A fitted model's guesses for possibly hypothetical materials:

Compound, Space group, Functional, Modulus of rigidity (G) [GPa]
Mn3Zn4AgMo2O14, R3, ML-r2SCAN+U, 37.5
Nb2Hg2Se6S, C222, ML-r2SCAN+rVV10, 15.4
rhombohedral PdGeBi, "R3̄m, No. 166", ML-r2SCAN+rVV10, 14.6
trigonal Pa₆KS₈, "P3̄, No. 147", ML-r2SCAN+rVV10, 40.6
LiAgAl2F8, P21/m, ML-DFT-r2SCAN, 30.6
tetragonal ZrAg₄Te₄, "I4̄2m, No. 121", ML-DFT-r2SCAN, 13.1
rhombohedral Ir₃Fe₂Cr₄O₁₄, "R3̄c, No. 167", ML-r2SCAN+U, 93
monoclinic AlTe₂MoO₈, "P2/c, No. 13", ML-r2SCAN+U, 42.3